P21/m Pt6Si5(001) on P63/mmc CuAlO2(11-20) / ML-r2SCAN+rVV10 (remark: this method failed a lab check) / work of interfacial separation 1.79 J m⁻²
amorphous (Al₂O₃)₀.₅₂(Sc₂O₃)₀.₄₈ / ML-r2SCAN+rVV10 (remark: a learned potential made the glass) / Young modulus 141 GPa
Au(001) on GeO2(110) (rutile structure) / ML-r2SCAN+rVV10 (remark: this method failed a lab check) / work of separation (WoS) 0.89 J m⁻²
Sn₈AgSr₂ in No. 123 / ML-r2SCAN / plasma energy ħω_p 4.81 eV
SrCdAlTaO6 in P-1, (010) surface / ML-r2SCAN / E_surf 1.28 J m⁻²
AgTlS in No. 62, Cuᵢ defect / an ML model of the study of a defect (r2SCAN, against HSE06's band edges) (remark: further charges may be stable) / E_form (mid-gap Fermi level, growth conditions favoring the defect) 0.85 eV
amorphous SiO2/HfO2 with an oxide layer of 50% Nb and 50% Zr, at 3.6×10¹⁴ cations/cm² / ML-r2SCAN (remark: a learned potential made the glass; this method failed a lab check; the HfO2 is largely crystalline) / Vth change -0.114 V
V₂ZrNa₃Se₆ in No. 12 / ML-HSEsol / total (electronic + ionic) dielectric constant 17.2
amorphous As45Ga14Se41 / ML-r2SCAN+rVV10 (remark: a learned potential made the glass) / energy of formation ΔEf -0.17 eV per atom
Ca7Zn4Sb4Te5 in P-3m1, (11-20) surface / ML-r2SCAN+rVV10 / E_surf 0.73 J m⁻²
Pt(001)/BaO(110) interface / ML-r2SCAN+rVV10 with HSE06 band edges / n-type Schottky barrier height 1.31 eV
amorphous Si54La25Mg14K7 oxide / ML-r2SCAN+rVV10 (remark: a learned potential made the glass) / energy of formation ΔEf -3.21 eV per atom